Machine-learning estimates, not calculations

ML-predicted r2SCAN+rVV10 gives P21/m HfS3(001) on Ia-3 Lu2O3(110) a W_sep of 0.6 J/m².